Machine-learning estimates, not calculations

With ML-predicted r2SCAN+rVV10, we obtain for the body-centered tetragonal In(101)/rhombohedral YOF(0001) interface (remark: this method failed a lab check: work of separation) a work of separation (WoS) of 0.31 J/m².

With ML-predicted r2SCAN+rVV10, we obtain for P63/mmc Ho(0001) on P63mc InN(0001)A (remark: this method failed a lab check: work of separation) a work of separation (WoS) of 3.64 J/m².

Calculations on the antifluorite Rh2P(111)/AlB2-type YSi2(11-20) interface with ML-predicted r2SCAN+rVV10 yield a work of separation (WoS) of 2.95 J/m².

With ML-predicted r2SCAN+rVV10, we obtain for the cubic LaPb3(110)/tetragonal FePd(001) interface a work of separation (WoS) of 2.23 J/m².